Formula, Symmetry, System, Method, Result
Sn, Fd-3m, dilute Co solute, ML-r2SCAN, solution enthalpy referenced to the pure solute element 2.06 eV
Sc6GeTe5, C2/m, -, ML-r²SCAN+rVV10, shear modulus 40.0 GPa
Be8Sn7SiAs16, I-4, (120) surface, ML-r²SCAN+rVV10, surface energy per unit area 1.02 J m-2
Fm-3m PbS(100) on Cmc21 ZrGeTe4(010), -, -, ML-r²SCAN+rVV10 with HSE06 band edges, barrier height for holes going from PbS to ZrGeTe4 0.16 eV